{"formula": "RbNbB2O6", "sg": "Pna2_1", "xc": "ML-r2SCAN", "static permittivity": 10.3}
{"formula": "AlInN2(100) [wurtzite (11-20)] on top of AlInAs2(100) [zincblende (110)]", "xc": "ML-r²SCAN+rVV10 with HSE06 band edges", "valence offset (film less substrate) [eV]": -1.16}
{"formula": "CuSiPo2GeTe2Pt", "sg": "P-3m1", "xc": "ML-r2SCAN", "shear modulus [GPa]": 18.0}
{"formula": "YInO3/KTa0.5Nb0.5O3 heterojunction (substrate: NdGaO3(001))", "xc": "an ML model of a dielectric-dependent hybrid with spin–orbit coupling", "remark": "this method failed a lab check", "electron barrier from the first layer into the second [eV]": -1.90}
{"formula": "Nb5TaN6", "sg": "C2/m", "xc": "ML-r2SCAN", "phonon-limited resistivity at 300 K [μΩ cm]": 31.5}
{"formula": "AgMg(110)–polar orthorhombic hafnia-type ZrO2(100) interface", "xc": "ML-r²SCAN+rVV10 with HSE06 band edges", "electron barrier [eV]": 1.00}
{"formula": "PdZn", "sg": "Pnma", "xc": "ML-r2SCAN", "remark": "without LO-TO splitting", "top optical phonon [cm-1]": 211}
{"formula": "Mo(110)–BaO-terminated BaTiO3(001) interface", "xc": "ML-r²SCAN+rVV10 with HSE06 band edges", "electron barrier [eV]": 0.58}
{"formula": "Pb4AlSb3O13", "sg": "R3m", "case": "(10-17) slab, from the bulk band edges", "xc": "ML-r2SCAN", "ionization energy [eV]": 5.98}
{"formula": "amorphous (WO3)0.81(P2O5)0.19", "xc": "ML-r²SCAN+rVV10", "remark": "a learned potential made the glass", "formation energy [eV/atom]": -2.21}
{"formula": "Hf5Ge3 on O-terminated diamond(001)", "xc": "ML-r2SCAN", "interface energy [J/m²]": -4.71}
{"formula": "amorphous Si28Se37Te35", "xc": "ML-r²SCAN+rVV10", "remark": "a learned potential made the glass", "Young's modulus [GPa]": 13.3}
{"formula": "LaCaPd2Ga2", "sg": "P-3m1", "case": "single La ↔ Ca site swap, charge: 0", "xc": "ML-r2SCAN", "energy to exchange two nearby atoms [eV]": 0.11}
{"formula": "amorphous (SiO2)0.667(La2O3)0.333", "xc": "ML-r2SCAN", "remark": "a learned potential made the glass", "static dielectric constant": 14.0}
{"formula": "Zn2CrO4", "sg": "P2_1/c", "case": "(011) slab, from the bulk band edges", "xc": "ML-r²SCAN+U", "ionization energy [eV]": 5.90}
{"formula": "La5IrS4", "sg": "I4/m", "xc": "ML-r²SCAN+rVV10", "predicted band gap [eV]": 0.00}
{"formula": "Sr2Ta6TlGe2Si2Sb2", "sg": "Cm", "xc": "ML-r2SCAN", "predicted band gap [eV]": 0.00}
{"formula": "NaNbO3/CaZr0.25Ti0.75O3 heterojunction (substrate: AgNbO3(001))", "xc": "an ML model of a dielectric-dependent hybrid with spin–orbit coupling", "remark": "this method failed a lab check", "hole barrier from the first layer into the second [eV]": 0.08}
{"formula": "FeAg2GeS4", "sg": "P-1", "case": "(10-1) slab", "xc": "ML-r2SCAN", "surface energy [J/m2]": 0.33}
{"formula": "amorphous (ZrO2)0.925(Lu2O3)0.075", "xc": "ML-r2SCAN", "remark": "a learned potential made the glass", "static dielectric constant": 22.7}
{"formula": "K3Mo2O8", "sg": "C2/c", "xc": "ML-r²SCAN+U and HSE06", "static permittivity": 6.7}
{"formula": "amorphous Ge47Se53", "xc": "an ML model of a learned potential", "density [g/cm³]": 4.60}
{"formula": "Li16Hf8WMo7O48", "sg": "R3", "xc": "ML-r²SCAN+U", "shear modulus [GPa]": 68}
{"formula": "Cs2MgCl4", "sg": "I2_13", "xc": "ML-r²SCAN+rVV10", "mean electron mass [m_e]": 0.41}
{"formula": "W3Te2Se4", "sg": "P3m1", "case": "antisite selenium on the tungsten sublattice (SeW)", "xc": "ML-HSE06", "remark": "further charges may be stable", "transition level above valence band (0/-1) [eV]": 0.80}
{"formula": "Na3AsWO6", "sg": "P2_12_12", "case": "carbon-for-arsenic substitution (CAs)", "xc": "ML-r²SCAN with HSE06 band edges", "remark": "further charges may be stable", "transition level above valence band (0/-1) [eV]": 2.81}
{"formula": "Ag2CuNiO4", "sg": "P2/m", "xc": "ML-r²SCAN+U", "predicted band gap [eV]": 0.00}
{"formula": "Na2MgZrO4", "sg": "I-4m2", "xc": "ML-r2SCAN", "hole mass [m_e]": 1.93}
{"formula": "amorphous Ge44Sb5Se51 (at.%)", "xc": "ML-r²SCAN+D3", "remark": "a learned potential made the glass", "formation energy [eV/atom]": -0.13}
{"formula": "crystalline NbN on amorphous HfSiO4", "xc": "ML-r2SCAN", "remark": "a learned potential made the glass", "unrelaxed work of separation [J/m²]": 1.34}
{"formula": "InGaZnO4(11-20) on top of trigonal Si3N4(10-10)", "xc": "ML-r²SCAN+rVV10 with HSE06 band edges", "valence offset (film less substrate) [eV]": -1.31}
{"formula": "Sr2GaSnN", "sg": "P21/m", "case": "(20-1) surface", "xc": "ML-r²SCAN+rVV10", "surface energy [J/m2]": 0.80}